Please note that all values here are machine-learned estimates of the indicated method's results, not actual calculations or measurements. Some random noise has been added.

We report the ML-estimated HSE06 neutral-pair binding energy (positive when the pair is more stable than its separate neutral parts) for the nearest-neighbour configuration of substitutional As on the N site and Mn at an interstitial site in AlN as about 1.2 eV.
We report the ML-estimated HSE06 pair binding strength (energy by which the neutral pair lies below its separate neutral constituents) for one Ta atom in an interstitial position and the vanadium interstitial in adjacent positions in the bixbyite Y2O3 lattice as about 1.6 eV.
Using ML-estimated HSE06, we find that the binding energy for H on the O sublattice and substitutional Mo on the Y site in adjacent positions in the bixbyite Y2O3 lattice (remark: all defects neutral) is 0.07 eV.
Density functional theory with ML-estimated HSE06 puts the pair binding energy for an interstitial Li atom next to Se occupying one N site in cubic BN (remark: all defects neutral) at about 0.0 eV.
Checked the ML-estimated HSE06 pair binding strength (energy by which the neutral pair lies below its separate neutral constituents) for rutile GeO2 containing the Ni_i defect and the Hf_i defect as nearest neighbours and got -0.1 eV.
Evaluating the binding energy (neutral pair relative to its separate neutral parts, positive if bound) for a single P atom replacing O and one Ga atom in place of a host Sc atom side by side in bixbyite Sc2O3 with ML-estimated HSE06 gives about 1.1 eV.
The ML-estimated HSE06 pair binding energy (energy of the isolated neutral defects minus that of the neutral pair) for a pair of adjacent defects in bulk hexagonal BN comprising a single Sr atom replacing B and the Zr_i defect is about 7.27 eV.
The ML-estimated HSE06 result for the binding energy (cost of moving the two defects far apart, all species neutral) of one Se atom in place of a host O atom immediately neighbouring an extra S atom between lattice sites in Al2O3 (R-3c) is about 0.2 eV.
ML-estimated HSE06 binding energy (neutral pair relative to its separate neutral parts, positive if bound) for HfO2 (Pca21) containing the Mo interstitial and H substituting for O as nearest neighbours: about 2.8 eV.
With the ML-estimated HSE06 functional, the neutral-state binding energy for the As-on-Ga substitution as a nearest neighbour of Al on the Zn sublattice in InGaZnO4 works out to 0.36 eV.
